At room temperature the ML-estimated lattice constant a of YP₃C (P4mm) is approximately 6.270 Å. At room temperature the ML-estimated band gap E_g of CdBiIO₂ is approximately 2.72 electronvolts. At room temperature the ML-estimated highest optical phonon frequency of CaHo₂SrO₅ is approximately 653 cm-1. At room temperature the ML-estimated lattice constant a of Mg₀.₂₉₁Ba₀.₆₇₉Ga₁.₉₈O₄ (Fd3̄m) is approximately 8.23 Å. At room temperature the ML-estimated elastic modulus E of Ca₀.₀₂Eu₀.₉₈ is approximately 17 GPa. At room temperature the ML-estimated bulk modulus K of Rb₃Er₂Cl₉ is approximately 18.4 gigapascals. At room temperature the ML-estimated melting point of Cs₃PrF₆ is approximately 940 K. At room temperature the ML-estimated bulk modulus K of ZnPd₃Se₄ is approximately 109 gigapascals.